crystal	symmetry	method	interband imaginary permittivity ε″ at 0.5 eV
YMnZn	P-6m2	ML-DFT (r2SCAN)	55
La2Ni2Pd3	C2/m	ML-DFT (r2SCAN)	55